1. Mg₂Ti₅O₁₂(1 1 1) surface [P1̄]: ML-r²SCAN+rVV10 IP 7.43 eV
2. Al0.1875Ga0.8125As0.9375Sb0.0625/In0.75Al0.25P on GaAs(110): ML-HSE06+SOC (remark: this method failed a lab check) CBO (In₀.₇₅Al₀.₂₅P relative to Al₀.₁₈₇₅Ga₀.₈₁₂₅As₀.₉₃₇₅Sb₀.₀₆₂₅) 0.03 eV
3. NaTiO₂F [Ima2]: ML-r²SCAN bulk modulus 110 GPa
4. Ba₄Cd₄Ge₁₉ [I4̄3m]: ML-r²SCAN bulk modulus 57 GPa
5. β-Al₀.₂₅In₀.₂₅Ga₁.₅O₃/β-AlIn₀.₂₅Ga₀.₇₅O₃, coherently strained to (010)-oriented β-Al₀.₇₅Ga₁.₂₅O₃: an ML model of a dielectric-dependent hybrid+SOC (remark: this method failed a lab check) VBO (β-Al₀.₂₅In₀.₂₅Ga₁.₅O₃ relative to β-AlIn₀.₂₅Ga₀.₇₅O₃) 0.11 eV
6. Y₅TeSe₃S [C2/m]: ML-r²SCAN+rVV10 predicted E_g 0.00 eV
7. H₁₆C₂₃N₂O₂F₅ [P1̄]: ML-r²SCAN electron effective mass m* 7.1 m_0
8. PdSiSe3 [P4/m], neutral Pd vacancy, Pd-rich: ML-r²SCAN defect formation energy 2.65 eV
9. FeSi [Pnma], (001) surface: ML-r²SCAN work function 4.48 eV
10. CoSbAsO6 [P-31c]: ML-HSE predicted E_g 3.65 eV
11. Rb₂KCo₂F₇ [Imm2]: ML-HSE predicted E_g 5.06 eV
12. SrLaSe₂ [P2/c]: ML-r²SCAN+rVV10 bulk modulus 59 GPa
13. a-As₀.₄₉Se₀.₂₄Sb₀.₁₆La₀.₁₁: ML-r²SCAN+D3 (remark: a learned potential made the glass) energy of formation -0.32 eV atom⁻¹
14. CoZn₁₃/Si(110) metal-semiconductor junction: ML-r²SCAN γ_int 0.88 J/m^2
15. a-Se₀.₆Ge₀.₂₈Si₀.₁₂: ML-r²SCAN+rVV10 (remark: a learned potential made the glass) gravimetric density 4.11 g/cm^3
16. CuGa₂VN₄ [Pmn2₁], Si incorporated on the Ga sublattice (Si_Ga): ML-r²SCAN with HSE06 band edges (remark: further charges may be stable) charge-state transition level (+1/0) referenced to the VBM 1.88 eV